Q: What does ML-BEEF-vdW, on RPBE's structures give for the (131) surface of Nb2WSe6 in C2/m?
A: The adsorption energy ΔE_S calculated with the BEEF-vdW functional is 0.06 eV.

Task: estimate the ML-RPBE result for the (10-11) hexagonal AlMn4GeC2 surface in P-6m2, hexagonal.
Answer: Ead of H using RPBE -0.26 eV

Q: What does an ML model of the study of adsorption in HSE06 (starting from r²SCAN's structures) give for the (11-26) rhombohedral ZnRh3Er2 surface in R-3m, rhombohedral?
A: The ΔE_H* (HSE06) is -0.87 eV.

Q: What does ML-RPBE give for the (0001) rhombohedral Pd6Ni9In30Pr3Ba2 surface in R-3, rhombohedral?
A: The Ead of S using RPBE is -1.32 eV.

Q: What does ML-RPBE give for the (021) orthorhombic Zn3AuTh2 surface in Cmm2, orthorhombic?
A: The Ead of H using RPBE is -0.53 eV.

Q: What does ML-RPBE give for the (131) orthorhombic Au10Pd2La surface in Fmmm, orthorhombic?
A: The Ead of H using RPBE is -0.09 eV.

Task: estimate the ML-RPBE result for the (100) surface of Mg3Zn6Cd3Te8S4 in P-1.
Answer: Ead of H using RPBE 1.40 eV

Q: What does ML-RPBE give for the (210) cubic AlRu surface in Pm-3m, cubic?
A: The Ead of H using RPBE is -0.63 eV.

Task: estimate the ML model of the study of adsorption in HSE06 (starting from r²SCAN's structures) result for the (10-11) trigonal Sc6Ca2S9 surface in P-31m, trigonal.
Answer: OH adsorption energy (HSE06) -1.51 eV

Task: estimate the ML-RPBE result for the (001) monoclinic Hf2Sc3N4 surface in C2/m, monoclinic.
Answer: Ead of O using RPBE -3.28 eV

Task: estimate the ML-RPBE result for the (10-12) hexagonal NdAuEr surface in P6_3mc, hexagonal.
Answer: Ead of H using RPBE -0.75 eV

Q: What does ML-RPBE give for the (100) tetragonal SnPd2BaSb surface in P4/nmm, tetragonal?
A: The Ead of H using RPBE is -0.05 eV.

Q: What does ML-RPBE give for the (0001) hexagonal La2Ba3Ge3 surface in P6_3/mcm, hexagonal?
A: The Ead of C using RPBE is 2.79 eV.

Q: What does an ML model of the study of adsorption in HSE06 (starting from r²SCAN's structures) give for the (01-12) rhombohedral AlAgO2 surface in R-3m, rhombohedral?
A: The ΔE_O* (HSE06) is 4.03 eV.

Q: What does ML-RPBE give for the (01-12) trigonal Al10Pt7Mg4 surface in P-3, trigonal?
A: The Ead of H using RPBE is -0.25 eV.

Q: What does an ML model of the study of adsorption in HSE06+D4 (starting from r²SCAN+rVV10's structures) give for the (101) tetragonal SnAc2Te surface in I4_1/amd, tetragonal?
A: The CO adsorption energy (HSE06+D4) is -1.08 eV.

Task: estimate the ML-r²SCAN result for the (1110) tetragonal CaHfMnB8Pt6 surface in I-4m2, tetragonal.
Answer: NH3 adsorption energy (r2SCAN) -1.42 eV

Task: estimate the ML-r²SCAN result for the (113) tetragonal Sn2Rh3Zr surface in P4_2/nnm, tetragonal.
Answer: NH3 adsorption energy (r2SCAN) -1.20 eV

Q: What does ML-r²SCAN give for the (110) surface of NbVGa3Rh in Amm2?
A: The E_ads(H) from r2SCAN is -0.55 eV.

Task: estimate the ML model of the study of adsorption in HSE06+D4 (starting from r²SCAN's structures) result for the (100) orthorhombic Al2Cu3La surface in Pnma, orthorhombic.
Answer: nitrogen adsorption energy E_ads at the HSE06-D4 level -1.74 eV

Task: estimate the ML-r²SCAN result for the (21-31) surface of CaCo5 in P6/mmm.
Answer: E_ads(H) from r2SCAN -0.73 eV

Task: estimate the ML model of the study of adsorption in HSE06+D4 (starting from r²SCAN's structures) result for the (10-11) rhombohedral Cu2CaSi surface in R-3m, rhombohedral.
Answer: carbon adsorption energy E_ads at the HSE06-D4 level 3.03 eV

Q: What does ML-r²SCAN give for the (010) orthorhombic InNb5 surface in Cmmm, orthorhombic?
A: The E_ads(H) from r2SCAN is -1.03 eV.

Q: What does ML-r²SCAN give for the (102) surface of Nb2MoPd in P4/mmm?
A: The E_ads(F) from r2SCAN is -2.19 eV.